## orthorhombic Au3EuGe3 in Cmcm, no. 63
ML-r2SCAN+U results
Curie–Weiss temperature: 2 K

## trigonal PtCo2Zr in P-3m1, no. 164
ML-DFT-r2SCAN results
maximum atomic magnetic moment μ_max: 1.68 Bohr magnetons

## orthorhombic SnBa3Te4 in Pmmm, no. 47
ML-r2SCAN+rVV10 results
ρ: 5.38 g/cm^3

## monoclinic CuGd4O3 in P2/c, no. 13
ML-DFT-r2SCAN results
mean imaginary dielectric constant ε₂ due to interband transitions at wavelengths of 800 to 2500 nm: 24.9